Estimated by a model fitted to DFT

Calculations on NiSi(001) (Pnma)/Ca4P2O(001) (I4/mmm) with surrogate r²SCAN+rVV10 (remark: this method failed a lab check: work of separation) yield a work of separation of 1.4 J/m2.
Calculations on MoC(10-10) (P-6m2)/Hf5Te4(100) (I4/m) with surrogate r²SCAN+rVV10 yield a work of separation of 1.6 J/m2.